Estimated by a model fitted to DFT

According to estimated r2SCAN+rVV10, I4/mcm Co2B(211) on Im-3m Mo(110) has a work of separation of 5.2 J/m². According to estimated r2SCAN+rVV10, Cmc21 HfGeTe4(010) on P-4m2 CdZnTe2(100) [zincblende (110)] has a work of separation of 0.2 J/m². According to estimated r2SCAN+rVV10, NiTe$_2$(0001) on an Al(110) substrate has a work of separation of 1 J/m². According to estimated r2SCAN+rVV10, Hf$_3$Te$_2$(001) on a triclinic HfZrO$_4$(001) [baddeleyite (001)] substrate (remark: this method failed a lab check: work of separation) has a work of separation of 0.6 J/m². At the estimated r2SCAN+rVV10 level, Pr$_2$O$_2$Te(103) on a RbTbS$_2$(10-14) substrate shows a work of separation of 1 J/m². At the estimated r2SCAN+rVV10 level, the Si-terminated V$_3$Si(111)–Al$_3$Sc(111) interface (remark: this method has passed no lab check, and failed one on pairs that react) shows a work of separation of 2.9 J/m². According to estimated r2SCAN+rVV10, P6/mmm BaAg5(10-10) on P4/nmm BiOF(001) (remark: this method failed a lab check: work of separation) has a work of separation of 0.8 J/m². At the estimated r2SCAN+rVV10 level, Ti$_2$GaN(0001) on a HgF$_2$(111) substrate (remark: this method failed a lab check: work of separation) shows a work of separation of 5.2 J/m². According to estimated r2SCAN+rVV10, TiSe(10-10) on a WN(0001) substrate has a work of separation of 3.2 J/m². At the estimated r2SCAN+rVV10 level, the tetragonal zirconia-type ZrO$_2$(101)–Ce(111) interface (remark: this method failed a lab check: a work of adhesion's change between two substrates) shows a work of separation of 1.7 J/m². According to estimated r2SCAN+rVV10, Ia-3 Sc2O3(110) on R-3c GaF3(10-14) has a work of separation of 2.1 J/m². According to estimated r2SCAN+rVV10, TaO$_2$(110) on a Pt$_3$Te$_4$(0001) substrate has a work of separation of 0.6 J/m².